Approximate values from a learned model for materials that may not exist (not calculations).

At the ML-r²SCAN level, Na2IrAgH6 (#164) shows an electron band mass of 0.58 m_0.
At the ML-r2SCAN+rVV10 level, (OF2)(PF5) (#1) shows an electron band mass of 13.3 m_0.